Estimates for ideal, clean interfaces

{"compound": "SrF2(111) [Fm-3m]/ZnSnF6(01-12) [R-3]", "method": "ML-estimated r²SCAN+rVV10", "work of separation W_sep [J m-2]": 0.5}